# Predictions of a model fitted to DFT for materials that may not exist

At the ML-r²SCAN+rVV10 level, RbKLi2S2 (P4mm) (temperature: 300) shows a direction-averaged phonon thermal conductivity of the isotopically pure crystal at room temperature from the Boltzmann transport equation with r2SCAN of 2.49 W/(m·K).

At the ML-r²SCAN+rVV10 level, a Zr2Ni(110)/ZnSe(110) junction (remark: this method failed a lab check) shows a work per unit area to separate the interface into two free surfaces of 2.23 J/m2.

At the ML-HSE06 level, KAgTe (P4/nmm) shows an electronic part of the relative permittivity (εel) of 5.74.

According to ML-r2SCAN, amorphous Ti84Sn9Al7 oxide (remark: a learned potential made the glass) has a low-frequency dielectric constant of 27.2.

At the ML-r²SCAN+rVV10 level, LaSc6Se8 (Fm-3m) shows a ΔHf of -1.95 eV atom⁻¹.

At the ML-r²SCAN with hybrid band edges level, the WSe2 monolayer/a-Si0.7Ge0.3O2 interface (remark: a learned potential made the glass; this method failed a lab check) shows an electron barrier height of 1.46 eV.

At the ML-r2SCAN level, Ir2SeCo (Cmcm) shows an intraband plasma frequency of 3.24 eV.

According to ML-r²SCAN+rVV10, the (11-2) face of ZrTi5Se4S (Cm) has a surface energy of 1.29 J/m2.

At the ML-r²SCAN+rVV10 level, ZnGa2GeN4 (I-42m) (temperature: 300) shows a direction-averaged phonon thermal conductivity of the isotopically pure crystal at room temperature from the Boltzmann transport equation with r2SCAN of 108 W/(m·K).

At the ML-r²SCAN+rVV10 level, TeSn9 (Cm) shows a ΔHf of -0.02 eV atom⁻¹.

According to ML-r2SCAN, CaCd2F6 (Amm2) has a direction-averaged phonon thermal conductivity of the isotopically pure crystal at room temperature from the Boltzmann transport equation with r2SCAN of 2.91 W/(m·K).

According to an ML model of a learned potential, a-Te54Sb23Se19Si4 has a mass density (ρ) of 5.53 g/cc.